Output of a DFT surrogate for real and hypothetical materials (not first-principles results):

We ran ML-r²SCAN with HSE06 band edges on interstitial arsenic in CdSnAs₂ in I-42d, no. 122 (remark: further charges may be stable) and found that its ε(+1/0) − Ev is 0.32 eV.
When P vacancy in BaThInP3 in Cmcm is calculated with ML-r²SCAN with HSE06 band edges (remark: further charges may be stable), the ε(+1/0) − Ev is 1.25 eV.
When Pb on Bi's site in BiF5 in I4/m is calculated with ML-r²SCAN+rVV10 with HSE06 band edges (remark: further charges may be stable), the ε(+1/0) − Ev is 1.25 eV.
When a praseodymium-on-cadmium substitution in MgHg₂CdTe₄ in I-42m, no. 121 is calculated with ML-DD-RSH-CAM (remark: further charges may be stable; 4f levels left out), the ε(+1/0) − Ev is 1.40 eV.